# Learned estimates of DFT results (not simulated directly)

[ML-r2SCAN+rVV10] NbC(100) contact to PdSe2 monolayer: unrelaxed W_sep = 1.24 J m-2
[ML-r2SCAN and r2SCAN+rVV10] ZnGa2O2Se2 [No. 5]: static εr = 9.9
[ML-r²SCAN] W [Pm-3n], dilute Cu solute: heat of solution ΔH_sol from the pure element = 1.23 eV
[ML-r2SCAN+rVV10] glassy hafnium lutetium oxynitride (Lu/(Hf+Lu) = 0.07, N/(N+O) = 0.31) (remark: a learned potential made the glass): E-modulus = 160 GPa
[ML-r2SCAN+rVV10 with HSE06 band edges] cubic YB6(110)/tetragonal AgInTe2(110) interface (remark: this method failed a lab check): φBn = 0.15 eV
[ML-r²SCAN] Sc14HfNb [Amm2]: Drude plasma frequency = 1.66 eV
[ML-r²SCAN] In in Al at 450 K: grain boundary segregation free energy = -0.52 eV
[ML-r2SCAN+rVV10 with HSE06 band edges] orthorhombic Cu3Sn(001)/tetragonal ThCl4(101) interface (remark: this method failed a lab check): φBn = 1.49 eV
[ML-r2SCAN+rVV10] glassy boron silicon oxynitride (Si/(B+Si) = 0.5, N/(N+O) = 0.42) (remark: a learned potential made the glass): E-modulus = 92 GPa
[ML-HSE] AgTmSe2 [Cm] (remark: 4f levels left out): predicted bandgap energy = 1.81 eV
[ML-r²SCAN] AlZnRhSe6S [No. 15]: hole effective mass = 1.00 m0
[ML-r2SCAN+rVV10] bilayer PtTeS (remark: this method failed a lab check): work of separation = 0.359 J m-2
[ML-r²SCAN] FrRbNbAsO9 [No. 33], (1 1 0) slab: E_surf = 0.36 J m-2
[ML-r2SCAN+rVV10] Sr2YInSe5 [No. 36], (0 1 0) slab, from the bulk band edges: ionisation energy = 6.24 eV
[ML-r2SCAN+rVV10 with HSE06 band edges] AlCr3In4Cu2S13 [No. 121], antisite In on the Al sublattice, growth conditions giving the lowest defect formation energy (remark: further charges may be stable): defect formation enthalpy with the Fermi energy at midgap = 0.03 eV
[ML-r²SCAN] Pb2SiO5 [No. 15]: bulk modulus B0 = 77 GPa
[ML-r²SCAN] La3Fe11N10 [No. 25], neutral missing Fe atom, Fe-rich limit: defect formation energy = 0.51 eV
[ML-r2SCAN+rVV10] TaTlBi2 [No. 123], (1 0 1) slab: E_surf = 0.39 J m-2
[ML-RPBE] RhPt3 [No. 123], (1 1 1) slab: carbon adsorption energy calculated with the RPBE functional = 1.85 eV
[ML-r²SCAN] Cu29Be3Ge4 [No. 12], (0 2 1) slab: workfunction = 4.71 eV
[ML-r2SCAN with HSE06 band edges] Ag5IF4 [No. 12], antisite Ag on the F sublattice (remark: further charges may be stable): ε(+/0) − Ev = 0.73 eV
[ML-r2SCAN+rVV10] amorphous Lu72Si28 oxynitride with 79% N (remark: a learned potential made the glass): dens. = 8.27 g cm⁻³
[ML-r²SCAN] Li7VS6 [No. 90], one lithium and one vanadium atom with their lattice sites swapped, charge: 0: energy cost of swapping two nearby atoms = 1.65 eV
[ML-r²SCAN] Li5Mn6O12 [No. 216]: hole effective mass = 5.2 m0
[ML-r2SCAN+rVV10] amorphous Hf70La30 oxynitride with 70% N (remark: a learned potential made the glass): E-modulus = 123 GPa
[ML-r²SCAN] Ta8Si5 [No. 15], (3 1 -1) slab: workfunction = 4.29 eV
[ML-r²SCAN] Zr2NiGa3 [No. 8]: mean linear CTE at 300 K = 10.4 ppm/°C
[ML-G0W0 with spin-orbit coupling] Mo2OSe3I4 [No. 2]: predicted bandgap energy = 1.85 eV
[ML-r²SCAN] EuSi6 [No. 63], (0 1 1) slab: workfunction = 4.11 eV
[ML-HSE] MnIrP8 [No. 2]: high-frequency dielectric constant = 15.3
[ML-HSE] Zr2GaBiRu2O10 [No. 1]: predicted bandgap energy = 1.48 eV
[ML-r2SCAN+rVV10] CdMn4Te5 [No. 156]: direction-averaged phonon thermal conductivity of the isotopically pure crystal at 300 K from the Boltzmann transport equation with r2SCAN = 3.4 W/m-K